Machine-learning estimates, not calculations

Mn2Au(103) on top of Cu15Si4(110) was studied in ML-estimated r²SCAN+rVV10, where its work of separation equals 2.72 J/m².